Estimates from a network trained on simulations for known or invented materials (not calculations).

| Crystal | Functional | Remark | Result |
|---|---|---|---|
| monolayer WS2 on Td-MoTe2 | ML-r²SCAN+rVV10 | - | ideal work of separation (unrelaxed) 0.3 J m⁻² |
| La0.5Bi0.5Al0.25Sc0.75O3/SrGeO3 heterostructure (substrate: SrTiO3(001)) | an ML model of a dielectric-dependent hybrid with spin–orbit coupling | this method failed a lab check | ΔEv (first layer relative to the second layer) 0.9 eV |
| monolayer BiOCl on TaS2 | ML-r²SCAN+rVV10 with HSE06 band edges | this method failed a lab check | Schottky barrier Φn 1.4 eV |
| Pd(110) contact to single-layer GeSe | ML-r²SCAN+rVV10 with HSE06 band edges | this method failed a lab check | Schottky barrier Φn 1.0 eV |